Estimated by a model fitted to DFT

θ-Al2O3 [C2/m], Ta–P complex (Ta_Al–P_O)
functional: ML-predicted HSE06
association energy ((P_O–Ta_Al)^1+ formed from P_O^1- + Ta_Al^2+, isolated defects minus complex): 2.09 eV

beta-Si3N4, Sb–I complex (Sb_Si–I_N)
functional: estimated HSE06
remark: shallow levels aren't counted
charge-state transition level (1−/2−) referenced to the VBM: 5.1 eV

beta-Ga2O3 [C2/m], Mn–Zr complex (Mn_i–Zr_Ga)
functional: surrogate HSE06
remark: shallow levels aren't counted
charge-state transition level (3+/2+) referenced to the VBM: 2.2 eV

Ge, Co–Ga complex (Co_i–Ga_Ge)
functional: ML-estimated HSE06
association energy ((Ga_Ge–Co_i)^0 formed from Ga_Ge^1- + Co_i^1+, isolated defects minus complex): 0.42 eV

WSe2 [P63/mmc], Pt migration by the interstitial mechanism, bulk 2H, charge 0
functional: surrogate r2SCAN
migration barrier: 1.28 eV

anatase TiO2 [I41/amd], Sb on Ti's site next to Zn on Ti's site
functional: estimated HSE06
association energy (EF at midgap, isolated defects minus complex): 0.28 eV

monoclinic HfO2 [P21/c], Cr–vacancy complex (Cr_i–V_Hf)
functional: ML-predicted HSE06
association energy ((V_Hf–Cr_i)^0 formed from V_Hf^2- + Cr_i^2+, isolated defects minus complex): 5.47 eV

cubic diamond (C), Cl–vacancy complex (Cl_i–V_C)
functional: ML-predicted HSE06
remark: shallow levels aren't counted
charge-state transition level (1−/2−) under the CBM: 0.01 eV

AlN (aluminum nitride), Se–Mn complex (Se_N–Mn_Al)
functional: ML-HSE06
association energy ((Mn_Al–Se_N)^2+ formed from Mn_Al^1+ + Se_N^1+, isolated defects minus complex): 0.15 eV

ZnO (zinc oxide), Sn hopping between interstitial positions, neutral
functional: ML-estimated HSE06
migration barrier: 0.92 eV

SiO2 [P3221], H migration by the interstitial mechanism, α-quartz, charge -1
functional: ML-estimated r2SCAN
migration barrier: 0.83 eV

ZnTe (zinc telluride), Sr–O complex (Sr_Zn–O_Te)
functional: ML-HSE06
association energy (EF at midgap, isolated defects minus complex): 0.82 eV